Neural-network predictions for possibly hypothetical materials (not first-principles results).

Calculations on MgNiPd9 (P63/mmc) with ML-r2SCAN yield a plasma frequency of 4.44 eV. With an ML model of the study of adsorption in HSE06 (starting from r2SCAN's structures), we obtain for the (10-12) surface of Ni1 Se6 Ta2 (P-3m1, No. 164) an adsorption energy of Cl by HSE06 of -0.06 eV. With ML-r2SCAN+rVV10, we obtain for Nb1 Se4 Sn1 (P2/m, No. 10) an energy of formation of -0.66 eV/atom. Calculations on a-Zn36Sb13Se51 (at.%) with ML-r2SCAN+D3 (remark: a learned potential made the glass) yield a formation energy of -0.56 eV/atom. Calculations on the (10-2) surface of La3SbTe3 (C2/m) (from the bulk band edges) with ML-HSE06 yield an ionization energy of 4.48 eV. Calculations on the crystalline Hf3CoN4/amorphous ZrO2 interface with ML-r2SCAN (remark: a learned potential made the glass) yield a unrelaxed work of separation of 2.81 J/m². Calculations on H6 Mn1 Ra2 (Fm-3m, No. 225) with ML-PBEsol yield an estimated band gap of 0.00 eV. With ML-HSE06, we obtain for HgAsP (Cm) an estimated band gap of 0.00 eV. With ML-r2SCAN+rVV10, we obtain for amorphous Si59Ca32P9 oxide (remark: a learned potential made the glass) a Young's modulus of 64 GPa. Calculations on Bi1 F1 O1 (Pbcm, No. 57) with ML-r2SCAN yield a hole mass of 2.65 m_e. With ML-r2SCAN, we obtain for KRbSi4O9 (P63) an energy of formation of -2.87 eV/atom. With ML-r2SCAN, we obtain for a-(SiO2)0.857(Al2O3)0.099(BaO)0.044 (remark: a learned potential made the glass) a static dielectric constant of 4.71. With ML-r2SCAN+rVV10, we obtain for NiAl(110) on YVO4(110) (zircon structure) (remark: this method failed a lab check) a work of separation of 0.79 J/m². Calculations on amorphous La78Zn11Ge11 oxide with ML-r2SCAN (remark: a learned potential made the glass) yield a static dielectric constant of 23.6. Calculations on Ga1 K1 S2 (C2/c, No. 15) with ML-r2SCAN yield a hole mass of 1.89 m_e. With ML-r2SCAN+rVV10, we obtain for a film of cubic Cs2GeF6(111) on cubic Xe(111) (remark: this method failed a lab check) a work of separation of 0.13 J/m². With ML-r2SCAN+rVV10, we obtain for Na2 Pb2 Te3 (R-3m, No. 166) a bulk modulus of 33.1 GPa. With ML-r2SCAN, we obtain for CaAs2Se4 (I422) an electronic permittivity by r2SCAN of 10.6. Calculations on the (010) surface of Be1 Mg1 Se2 (Amm2, No. 38) (from the bulk band edges) with ML-HSE06 yield an ionization energy of 6.27 eV. With ML-r2SCAN, we obtain for the (103) surface of P1 Zr3 (Pmma, No. 51) a work function of 3.53 eV. With ML-r2SCAN+rVV10 with HSE06 band edges, we obtain for 1L-BiOBr supported on Au(110) (remark: this method failed a lab check) an electron barrier of -0.28 eV. Calculations on the neutral v_Cu defect in Au1 Cu1 K1 Se5 (R-3, No. 148) (at the Cu-rich extreme) with ML-r2SCAN yield a defect formation energy of 0.95 eV. With ML-r2SCAN, we obtain for the Mn3Pt/amorphous HfO2 interface (remark: a learned potential made the glass; this method failed a lab check) an effective work function of 4.29 eV. Calculations on CdS/InAs0.25P0.75, (001) orientation, at the in-plane lattice constant of In0.625Al0.375As with ML-HSE06+SOC (remark: this method failed a lab check) yield a hole barrier from the first layer into the second of -1.01 eV.